Estimated by a model fitted to DFT

According to ML-estimated r2SCAN+rVV10, P63/mmc Ru(0001) on Pmmn RuB2(100) has a work of separation per unit area of 4.54 J/m².
At the ML-estimated r2SCAN+rVV10 level, Cmcm YSi(010) on Cmcm YGe3(001) shows a work of separation per unit area of 1.83 J/m².
According to ML-estimated r2SCAN+rVV10, I4/mmm La2BiO2(101) on F-43m InP(110) (remark: this method failed a lab check: work of separation) has a work of separation per unit area of 0.89 J/m².
According to ML-estimated r2SCAN+rVV10, a nickel subsulfide (21-31) [R32]/Hf2Te (001) [C2/m] junction has a work of separation per unit area of 1.22 J/m².
At the ML-estimated r2SCAN+rVV10 level, an iridium (111) [Fm-3m]/trivanadium silicide (100) [Pm-3n] junction shows a work of separation per unit area of 5.84 J/m².
At the ML-estimated r2SCAN+rVV10 level, a dihafnium sulfide (10-10) [P6_3/mmc]/carbon (0001) [P6_3/mmc] junction shows a work of separation per unit area of 0.34 J/m².
According to ML-estimated r2SCAN+rVV10, an osmium (0001) [P6_3/mmc]/Ti5Al2C3 (0001) [R-3m] junction has a work of separation per unit area of 5.7 J/m².
According to ML-estimated r2SCAN+rVV10, an YRh2 (111) [Fd-3m]/magnesium metavanadate (001) [C2/m] junction (remark: this method failed a lab check: work of separation) has a work of separation per unit area of 3.06 J/m².